{"compound": "a-Fe0.73Co0.06B0.14P0.07", "method": "ML-r²SCAN", "remark": "a learned potential made the glass; the modulus is about 15% above a fully relaxed glass's", "E [GPa]": 163}